Learned estimates of DFT results (not first-principles results):

Calculations on P63/mmc Ho(0001) on Ia-3 Gd2O3(110) with ML-r²SCAN+rVV10 (remark: this method failed a lab check) yield a work of interfacial separation of 1.87 J m⁻².